Neural-network predictions for known or invented materials.

cubic PtSbAs(210) surface in P2₁3, from the bulk band edges
functional: ML-hybrid DFT (HSE06)
VBM depth below vacuum: 4.96 eV

Li3Al2CrO6 in C2/m
functional: ML-r²SCAN+U
bulk modulus: 151 GPa

amorphous Si16Sb10Se54Te20
functional: ML-r²SCAN+D3
remark: a learned potential made the glass
form. energy: -0.20 eV per atom

tetragonal CsSnMgIn₃ in P4/nmm
functional: ML-r²SCAN+rVV10
ΔHf: -0.20 eV per atom

1L phosphorene supported on AuIn₂(111)
functional: ML-r²SCAN+rVV10 with HSE06 band edges
remark: this method failed a lab check
n-type SBH: 0.37 eV

glassy gallium zinc indium oxide (Zn/(Ga+Zn+In) = 0.18, In/(Ga+Zn+In) = 0.12)
functional: ML-r²SCAN+rVV10
remark: a learned potential made the glass
Young's modulus: 109 GPa

triclinic Ge₄Se₃S in P1̄
functional: ML-hybrid DFT (HSE06)
predicted energy band gap: 1.44 eV

monoclinic BiNiO₂F in Cm
functional: ML-r²SCAN+rVV10
ΔHf: -1.60 eV per atom

cubic ZnBe₃Te₄ in P4̄3m, nitrogen-on-tellurium substitution
functional: ML-r²SCAN with HSE06 band edges
remark: further charges may be stable
transition level ε(0/-) measured from the VBM: 0.09 eV

orthorhombic K₄TeAt₂ in Ibca
functional: ML-hybrid DFT (HSE06)
ion-clamped dielectric constant: 3.14

hexagonal La₃Zn₃IrRu₂ in P6̄2m
functional: ML-DFT (r2SCAN)
bulk modulus: 94 GPa

tetragonal NbPd₃(001)/cubic KZnF₃(100)
functional: ML-r²SCAN+rVV10 with HSE06 band edges
remark: this method failed a lab check
n-type SBH: 1.80 eV

hexagonal Y₅Sn₃ in P6₃/mcm, (Sn_Y + Y_Sn) defect complex, charge: 0
functional: ML-DFT (r2SCAN)
energy cost of swapping two nearby atoms: 4.65 eV

triclinic Ba₃SrSc₈InAg₃(100) surface in P1̄
functional: an ML model of the study of adsorption in HSE06+D4 (starting from r²SCAN's structures)
CO adsorption energy (HSE06+D4): -2.95 eV

glassy Te₀.₇₁Sb₀.₁₉Ge₀.₁
functional: ML-r²SCAN with HSE06's shift
remark: a learned potential made the glass; this method failed a lab check
predicted Eg (Tauc): 0.54 eV

bilayer CrP2S7
functional: ML-r²SCAN+rVV10
remark: this method failed a lab check
separation energy per unit area: 0.222 J m⁻²

AgMnAsS3 in Cc, (010) surface, from the bulk band edges
functional: ML-hybrid DFT (HSE06)
VBM depth below vacuum: 6.25 eV

Tl(0001) bonded to CaZrO₃(001) (orthorhombic perovskite type)
functional: ML-r²SCAN+rVV10 with HSE06 band edges
n-type SBH: 1.81 eV

tetragonal Hf₃GeO₈ in I4̄2m, oxygen-site vacancy
functional: ML-DD-RSH-CAM
remark: further charges may be stable
transition level ε(0/-) measured from the VBM: 6.40 eV

cubic Al₄SbAs₃ in P4̄3m, oxygen-on-antimony substitution
functional: ML-r²SCAN+rVV10 with HSE06 band edges
remark: further charges may be stable
transition level ε(0/-) measured from the VBM: 1.15 eV

trigonal TiNbCS₂ in P3m1
functional: ML-hybrid DFT (HSE06)
predicted energy band gap: 0.00 eV

ZrO₂ with a crystalline Nb₃Be metal gate, with 7 interfacial O atoms per nm²
functional: ML-DFT (r2SCAN)
remark: a learned potential made the glass; this method failed a lab check
effective work function of the metal on the dielectric: 3.88 eV

Os(0001) bonded to MoC(101̄0) (tungsten carbide type)
functional: ML-r²SCAN+rVV10
remark: this method failed a lab check
interface separation energy: 5.48 J m⁻²

tetragonal Ag₂ZnBe₃Al₂Te₈ in P4̄
functional: ML-r²SCAN+rVV10
predicted energy band gap: 2.04 eV

cubic Ti₆Zn₃CoTe₃P₁₂Se₃₇ in P23, temperature: 300
functional: ML-DFT (r2SCAN)
isotropic average of the lattice thermal conductivity tensor at room temperature without isotopic disorder (phonon Boltzmann equation, r2SCAN meta-GGA): 0.70 W m⁻¹ K⁻¹

orthorhombic Nd₆Tl₂B₃Te in Immm
functional: ML-DFT (r2SCAN)
remark: 4f levels left out
predicted energy band gap: 0.00 eV

tetragonal LaIrPd₅P₂ in P4/mmm
functional: ML-DFT (r2SCAN)
free-carrier plasma frequency: 3.44 eV

β-Al₀.₂₅Ga₁.₇₅O₃/β-Ga₂O₃ heterostructure, coherently strained to (010)-oriented β-Al₀.₂₅In₀.₅Ga₁.₂₅O₃
functional: an ML model of a dielectric-dependent hybrid with spin–orbit coupling
remark: this method failed a lab check
valence band offset of β-Al₀.₂₅Ga₁.₇₅O₃ with respect to β-Ga₂O₃: 0.03 eV

tetragonal Rb₂PbAs₄O₁₂ in I4̄
functional: ML-DFT (r2SCAN)
CBM effective mass: 0.96 mₑ

Sc6Ca2O in P21/c, (10-1) surface
functional: ML-r²SCAN+rVV10
surface energy σ: 1.06 J m⁻²

tetragonal La₂Be₂SnO₇ in P4̄2₁m
functional: ML-DFT (r2SCAN)
static dielectric constant: 13.4

Ga2Fe8Pt5Rh5 in I4/mmm
functional: ML-DFT (r2SCAN)
predicted energy band gap: 0.00 eV